ML-r2SCAN with spin–orbit coupling gives Na2Pt3SnS6 in P-3m1 a valence spin splitting of 0.0 meV.

ML-DFT (r2SCAN) predicts that Fe2Mn3La3Sr6Si6 in #85 has a resistivity times mean free path along worst axis of 200 ×10⁻¹⁶ Ω m².

ML-DFT (r2SCAN) gives BiAgOS in #40 a hole polaron mass of 1.5 m_e.

ML-DFT (r2SCAN) predicts that CaMg2In in Cmcm has a reflectance (650 nm) of 69 %.

ML-hybrid DFT (HSE06) gives ZnHfP2O8 in #12 an estimated least direct gap with spin-orbit coupling of 6.1 eV.

ML-DFT (r2SCAN) predicts that Rh2HfCa in #123 has a rms Fermi velocity of 6.4 ×10⁵ m/s.

ML-DFT (r2SCAN) predicts that Sc6MnRu2 in P-62m has a mean field temperature of 566 K.

ML-DFT (r2SCAN) predicts that Zr4PN2Se in #187 has an interband ε2 (0.75 eV) of 34.

ML-DFT (r2SCAN) gives Y3Pd in Pnma an interband ε2 (1.5 eV) of 23.

ML-r2SCAN+rVV10 predicts that La2CdTe3 in #164 has a lowest plasmon of 12 eV.

ML-DFT (r2SCAN) gives CoGdO2 in #11 a magnetisation of 0.00 T.

ML-DFT (r2SCAN) predicts that TaCa2N3 in #36 has a refractive index of 2.2.

ML-DFT (r2SCAN) predicts that Ti7Ga3MoP in I-4m2 has a colour CIELAB (L*) of 78.

ML-DFT (r2SCAN) gives Pt2Pd3Mn3 in #65 a Young's modulus of 189 GPa.

ML-DFT (r2SCAN) predicts that SrCuGa4 in P6222 has a reflectance (633 nm) of 69 %.

ML-DFT (r2SCAN) gives PbBaOTe in #62 (T/K = 300) a frequency below which heat is carried (50%) of 30 cm-1.